Machine-learning estimates, not calculations

compound & theory & remark & result \\
\hline
CuAu(101) deposited on MoN(0001) (δ-MoN structure) & estimated r2SCAN+rVV10 & this method has passed no lab check, and failed one on pairs that react & separation work 2.14 J/m2 \\
Nb$_3$Ge(111) [Pm$\bar{3}$n] deposited on TaSb$_2$(10$\bar{1}$) [C2/m] & estimated r2SCAN+rVV10 & - & ideal work of separation (W$_{sep}$) 2.39 J/m2 \\
TaO$_2$(100) [P4$_2$/mnm] deposited on Sr$_3$GeO(100) [Pnma] & estimated r2SCAN+rVV10 & this method failed a lab check: work of separation & ideal work of separation (W$_{sep}$) 1.16 J/m2 \\
Cu$_3$Ge(001) [Pmmn] deposited on Bi$_2$GeTe$_4$(0001) [R$\bar{3}$m] & estimated r2SCAN+rVV10 & this method failed a lab check: work of separation & ideal work of separation (W$_{sep}$) 0.76 J/m2 \\
Ca(001) deposited on TiSi$_2$(010) (C49 structure) & estimated r2SCAN+rVV10 & this method has passed no lab check, and failed one on pairs that react & separation work 2.08 J/m2 \\
Fm-3m CaF2(111) on C2/m Sc2Si2O7(010) & estimated r2SCAN+rVV10 & - & ideal work of separation (W$_{sep}$) 1.1 J/m2 \\
PrB$_6$(111) [Pm$\bar{3}$m] deposited on Bi(0001) [R$\bar{3}$m] & estimated r2SCAN+rVV10 & - & ideal work of separation (W$_{sep}$) 0.5 J/m2 \\
Pm-3m PrHg(110) on Cmcm NbB(001) & estimated r2SCAN+rVV10 & - & ideal work of separation (W$_{sep}$) 2.62 J/m2 \\
Hf$_2$S(10$\bar{1}$0) [P6$_3$/mmc] deposited on CuInO$_2$(01$\bar{1}$2) [R$\bar{3}$m] & estimated r2SCAN+rVV10 & this method failed a lab check: work of separation & ideal work of separation (W$_{sep}$) 2.59 J/m2 \\
SrNiF$_6$(11$\bar{2}$0) [R$\bar{3}$m] deposited on MgO$_2$H$_2$(0001) [P$\bar{3}$m1] & estimated r2SCAN+rVV10 & - & ideal work of separation (W$_{sep}$) 0.73 J/m2 \\
LaAlO$_3$(10$\bar{1}$4) [R$\bar{3}$c] deposited on ZnGeN$_2$(010) [Pna2$_1$] & estimated r2SCAN+rVV10 & - & ideal work of separation (W$_{sep}$) 1.69 J/m2 \\
LiF(100) [Fm$\bar{3}$m] deposited on KNdS$_2$(10$\bar{1}$4) [R$\bar{3}$m] & estimated r2SCAN+rVV10 & - & ideal work of separation (W$_{sep}$) 0.4 J/m2 \\
Cmcm FeAl6(100) on Fm-3m SrSe(100) & estimated r2SCAN+rVV10 & this method failed a lab check: work of separation & ideal work of separation (W$_{sep}$) 0.61 J/m2 \\
Cs(110) [Im$\bar{3}$m] deposited on LiGa(100) [Fd$\bar{3}$m] & estimated r2SCAN+rVV10 & - & ideal work of separation (W$_{sep}$) 0.59 J/m2 \\
Ba$_3$SnO(110) [Pm$\bar{3}$m] deposited on LiPb(11$\bar{2}$0) [R$\bar{3}$m] & estimated r2SCAN+rVV10 & - & ideal work of separation (W$_{sep}$) 0.69 J/m2 \\
P63/mmc ScTe(10-10) on R-3m RbTbSe2(11-20) & estimated r2SCAN+rVV10 & this method failed a lab check: work of separation & ideal work of separation (W$_{sep}$) 0.5 J/m2 \\
P4/mmm NbIr(100) on Fm-3m KI(110) & estimated r2SCAN+rVV10 & this method failed a lab check: work of separation & ideal work of separation (W$_{sep}$) 0.91 J/m2 \\
I222 Ag₂BaSnSe₄(001) on I4̄2d CaGeN₂(110) & estimated r2SCAN+rVV10 & - & ideal work of separation (W$_{sep}$) 0.7 J/m2 \\
NbB$_2$(10$\bar{1}$1) [P6/mmm] deposited on Ta$_5$N$_6$(0001) [P6$_3$/mcm] & estimated r2SCAN+rVV10 & - & ideal work of separation (W$_{sep}$) 2.82 J/m2 \\
Rb$_2$O(111) [Fm$\bar{3}$m] deposited on CaO$_2$H$_2$(0001) [P$\bar{3}$m1] & estimated r2SCAN+rVV10 & - & ideal work of separation (W$_{sep}$) 0.3 J/m2 \\
P-3m1 Cs2PtC2(10-10) on P63mc AlN(11-20) & estimated r2SCAN+rVV10 & - & ideal work of separation (W$_{sep}$) 0.61 J/m2 \\
Zn(0001) on SiC(110) (zinc blende structure) & estimated r2SCAN+rVV10 & this method failed its lab check & separation work 1.94 J/m2 \\
Pnma Ir2Si(010) on Pnma Pd3B(001) & estimated r2SCAN+rVV10 & - & ideal work of separation (W$_{sep}$) 3.8 J/m2 \\
P6222 TaGe2(10-10) on Cmcm ScGe2(010) & estimated r2SCAN+rVV10 & - & ideal work of separation (W$_{sep}$) 2.61 J/m2 \\
I-42m Ag2BaGeS4(001) on Fm-3m KI(100) & estimated r2SCAN+rVV10 & - & ideal work of separation (W$_{sep}$) 0.38 J/m2 \\
NbAs$_2$(10$\bar{1}$) [C2/m] deposited on AlPO$_4$(0001) [P3$_1$21] & estimated r2SCAN+rVV10 & this method failed a lab check: work of separation & ideal work of separation (W$_{sep}$) 0.69 J/m2 \\
SrIn$_2$P$_2$(0001) [P6$_3$/mmc] deposited on BaTe(100) [Fm$\bar{3}$m] & estimated r2SCAN+rVV10 & - & ideal work of separation (W$_{sep}$) 0.77 J/m2 \\
P4/mmm FeNi(001) on Pm-3m Cu3Au(111) & estimated r2SCAN+rVV10 & - & ideal work of separation (W$_{sep}$) 3.12 J/m2 \\
Cu(110) [Fm$\bar{3}$m] deposited on TmIn$_3$(110) [Pm$\bar{3}$m] & estimated r2SCAN+rVV10 & - & ideal work of separation (W$_{sep}$) 2.55 J/m2 \\
Ba$_3$SnO(110) [Pm$\bar{3}$m] deposited on ScS(100) [Fm$\bar{3}$m] & estimated r2SCAN+rVV10 & - & ideal work of separation (W$_{sep}$) 0.43 J/m2 \\
MoB(001) [I4$_1$/amd] deposited on Rh(100) [Fm$\bar{3}$m] & estimated r2SCAN+rVV10 & - & ideal work of separation (W$_{sep}$) 5.25 J/m2 \\
NiSb$_2$(010) [Pnnm] deposited on NbRh$_3$(100) [Pm$\bar{3}$m] & estimated r2SCAN+rVV10 & - & ideal work of separation (W$_{sep}$) 3.01 J/m2 \\